Within ML-r2SCAN meta-GGA, the (001) surface of Zn8In2GaMo4Au3 (C2/m) is found to have an adsorption energy of C by r2SCAN of 3.7 eV.

Within an ML model of the study of a defect (r²SCAN, against HSE06's band edges), the Cr_Ge defect in In4GeS4 (Pa-3, cubic) (remark: further charges may be stable) is found to have a defect's formation energy in mid-gap, under the growth that favours it of 2.1 eV.